# Neural-network predictions for known or invented materials

Crystal & Space group & Case & Theory & Remark & Result \\
\hline
PbZr₀.₇₅Sn₀.₂₅O₃/CaZr₀.₇₅Hf₀.₂₅O₃ heterostructure, strained to BaSnO₃ (001) & - & - & an ML model of a dielectric-dependent hybrid+SOC & this method failed a lab check & valence band discontinuity ΔEv (positive if higher in the first layer) 1.01 eV \\
AgAl on amorphous Al2O3 & - & - & ML-r²SCAN & a learned potential made the glass & unrelaxed work of separation 1.29 J/m² \\
cesium potassium holmium sulfide CsKHo₂S₄ & R3̄ & at T = 300 K & ML-r2SCAN+rVV10 & - & kL (no isotope scattering) 3.22 W/mK \\
copper vanadium oxide CuVO₃ & C2/c & - & ML-r²SCAN & - & ε∞ 10.0 \\
Y₃NiSn₁₀ intermetallic & Pmmm & - & ML-r²SCAN & - & estimated energy gap 0.00 eV \\
P21/m Zn3Mo2O9(10-2) on R-3m KLaTe2(0001) & - & - & ML-r2SCAN+rVV10 & this method failed a lab check & work of separation 0.46 J/m² \\
La₁₂MgRh₉Ru₂Sc₄ & P2₁/c & - & ML-r²SCAN & - & formation enthalpy -0.64 eV per atom \\
CaCl₂O₂ & C2/m & - & ML-r2SCAN+rVV10 & - & effective mass of holes 9.6 m0 \\
calcium zinc bismuth arsenide Ca₂ZnBiAs & P2₁/m & - & ML-HSE & - & estimated energy gap 0.66 eV \\
a-W–Ca–O (22.4 at.% W, 5.2 at.% Ca and 72.4 at.% O) & - & - & ML-r²SCAN & a learned potential made the glass & static k value 10.1 \\
RbCsAgBi intermetallic & Amm2 & - & ML-r2SCAN+rVV10 & - & effective mass of electrons 0.29 m0 \\
Ba2Zn4GaSi3 & P-4m2 & - & ML-r2SCAN, quasi-harmonic to first order & - & mean linear thermal expansion coefficient at 300 K from r2SCAN 16.8 ppm/K \\